ML-r²SCAN predicts that Ba$_{3}$RaLi$_{4}$O$_{6}$ in No. 139 has a V/N of 15.4 A^3/atom.
ML-r²SCAN+rVV10 predicts that Pd2LaTi in P4/mmm has a V/N of 19.5 A^3/atom.